Values estimated by a neural network (not simulated directly):

[ML-r2SCAN+D4] Cr4IrW [F-43m, cubic]: shear modulus = 113 GPa
[ML-HSE06+SOC] Ga0.4375In0.5625As/Zn0.25Cd0.3125Mg0.4375S0.75Se0.25 interface grown on InP(001) (remark: this method failed a lab check): valence band discontinuity ΔE_v (positive if higher in In0.5625Ga0.4375As) = 1.5 eV
[ML-r2SCAN+rVV10] PbRbSi3Te12 [P-62m, hexagonal]: predicted VBM–CBM gap = 0.0 eV
[ML-r2SCAN with HSE06's shift] amorphous Hf0.35Ti0.33Y0.32O0.939N0.601 (remark: a learned potential made the glass; this method failed a lab check): predicted band gap energy by the Tauc method = 3.3 eV
[ML-r2SCAN] Ir [Fm-3m, cubic], Ni at infinite dilution: solution energy referenced to the solute's elemental chemical potential = 0.2 eV
[ML-r2SCAN+rVV10 with HSE06 band edges] F-43m GaAs(110) covered by Imm2 SrSi6N8(010): valence band discontinuity ΔE_v (positive if higher in SrSi6N8) = -1.5 eV
[ML-r2SCAN+rVV10 with HSE06 band edges] Cu2GeHgS4 [I-42m, tetragonal], copper-on-mercury antisite (Cu_Hg) (remark: further charges may be stable): trap level E_t − E_v (0/1−) = 0.1 eV
[ML-r2SCAN] Be in the Co matrix (T = 850 K): free energy of grain boundary segregation = -0.3 eV
[ML-HSE06] BaS6Ta2 [C2/c, monoclinic], (001) slab, from the bulk band edges: VBM depth below vacuum = 5.8 eV
[ML-r2SCAN] amorphous SiO2/HfO2 with a mixed-oxide dipole layer (50% Sr, 50% Zr, 10.9×10¹⁴ cations/cm²) (remark: a learned potential made the glass; this method failed a lab check; the HfO2 is largely crystalline): change in threshold voltage = -0.69 V
[ML-r2SCAN] Sc13Bi6Te10 [I4]: bulk resistivity at room temperature = 37 μΩ-cm
[ML-r2SCAN+rVV10 with HSE06 band edges] ML SnS2 in contact with AuIn2(111) (remark: this method failed a lab check): Φ_Bn = 0.2 eV
[ML-r2SCAN+D3] amorphous Sb42Ge11Se47 (remark: a learned potential made the glass): formation energy = -0.1 eV atom⁻¹
[ML-r2SCAN] CrF2 [I4/mmm, tetragonal]: shear modulus = 22 GPa
[ML-r2SCAN+rVV10] Pd(001) on Ta-ended TaN(0001) (ε-TaN structure) (remark: this method failed a lab check): reversible work per unit area to separate the interface into two free surfaces = 5.9 J/m^2
[ML-r2SCAN+rVV10] ordered Mg0.2Zn0.8Te [P3m1, trigonal], at 300 kelvin: k_L (no isotope scattering) = 11 W/mK
[ML-r2SCAN+rVV10 with HSE06 band edges] P42/mnm NiF2(100) covered by I41/a BaWO4(001): valence band discontinuity ΔE_v (positive if higher in BaWO4) = 0.0 eV
[ML-r2SCAN] CdGe6Ho4Tb2Zn2 [P4/mbm, tetragonal], (100) slab: surface energy γ = 1.2 J/m^2
[ML-r2SCAN+rVV10] two-layer CoO(OH) slab (remark: this method failed a lab check): energy per unit area required to separate the layers = 0.88 J/m^2
[ML-r2SCAN+rVV10 with HSE06 band edges] F-43m GaP(110) covered by Fm-3m K2SnCl6(100), lattice match 2: valence band discontinuity ΔE_v (positive if higher in K2SnCl6) = -2.4 eV
[ML-r2SCAN+rVV10] Cu(111) on C-ended Ti3AlC(111) (antiperovskite structure) (remark: this method failed a lab check): reversible work per unit area to separate the interface into two free surfaces = 3.6 J/m^2
[ML-r2SCAN with hybrid band edges] ML WSe2 with a Si0.7Nd0.3O1.85 overlayer (remark: a learned potential made the glass; this method failed a lab check; 4f levels left out): electron barrier height = 2.1 eV
[ML-r2SCAN] NbGe2/BP(001): γ_int = 1.6 J/m^2
[ML-r2SCAN+rVV10 with HSE06 band edges] R-3m RbTmS2(0001) covered by Pnma SrCaGe(100), lattice match 2 (remark: 4f levels left out): valence band discontinuity ΔE_v (positive if higher in SrCaGe) = 2.6 eV
[ML-r2SCAN+rVV10] In4PtY [Cmcm, orthorhombic], (010) slab: surface energy γ = 1.0 J/m^2
[ML-r2SCAN] amorphous 58Al2O3·42B2O3 (remark: a learned potential made the glass): static dielectric constant = 6.3
[ML-r2SCAN+rVV10] Cl15Cs6IrNb2O3 [Ama2, orthorhombic]: hole effective mass m_h* = 15 m₀
[ML-r2SCAN+rVV10] Ba12P4Sb2Se3 [P1, triclinic], (10-1) slab: VBM depth below vacuum = 2.9 eV
[ML-HSE06] La2Nd4Ni3O12 [C2, monoclinic] (remark: 4f levels left out): predicted VBM–CBM gap = 3.6 eV
[ML-r2SCAN+rVV10] C2221 Y3TaO7(010) with a C2/c Bi2Se3O10(11-1) overlayer, lattice match 2 (remark: this method failed a lab check): work per unit area to separate the interface into two free surfaces = 1.1 J/m^2
[ML-PBEsol] Ag2Si3Sr2Zn [Amm2, orthorhombic], (112) slab: work function φ = 3.7 eV
[ML-r2SCAN+rVV10] Cs4GeSe12Si3Sn4 [P1, triclinic]: average electron effective mass = 1.0 m₀